Estimates, from a fitted model

# ML-estimated volume per atom [Å³ per atom]; ML-estimated formation enthalpy [eV atom⁻¹]
BiU₂V₃O₁₅ (bismuth uranium vanadium oxide): 15.25 -2.59
Y2Th3Ta9N21: 12.25 -1.47
Pu₃Ni₄ intermetallic: 17.30 -0.33
U₄As₆Co₇: 15.56 -0.66
NpMn₄S₁₂ (neptunium manganese sulfide): 19.94 -0.81
Cs₂ThP₃Se₉: 31.2 -0.92
CaNp₂H₁₆F₁₀O₈: 9.80 -2.08
U₂P₄H₁₄C₄O₁₃: 11.00 -1.45
U₃Rb₂Se₆ (uranium rubidium selenide): 29.9 -1.63
KUAlV2S10: 23.9 -1.13
BaLa₂U₂O₁₀ (barium lanthanum uranium oxide): 15.61 -3.61
Pu₂Mn₃Cu₉As₇ (plutonium manganese copper arsenide): 15.97 -0.40
UClO (P4/nmm): 18.48 -3.01
K₅Na₃ThF₁₂ (potassium sodium thorium fluoride): 16.57 -3.37
U₀.₉₈Hf₀.₀₂ intermetallic: 20.8 -0.04
Sr₂Pa₂MnHO₉: 13.57 -3.14